- Al3Te4 (No. 12), (2 0 -1)-oriented surface: ML-r2SCAN+rVV10 surface energy 0.20 J/m²
- ZrMo2 (No. 194): ML-r²SCAN shear modulus 58 GPa
- strontium fluoride (111)/cubic germanium telluride (100) heterojunction, coincidence cell 2: ML-r2SCAN+rVV10 with HSE06 band edges valence offset (film less substrate) -5.43 eV
- Hf2Al2CdFeCu5Rh4 (No. 115): ML-r²SCAN plasma frequency 3.23 eV